interface between PtZn and 6H-SiC(000-1) by ML-r²SCAN with HSE06 band edges (remark: this method failed a lab check) => E$_c$ − E$_F$ at the interface 0.98 eV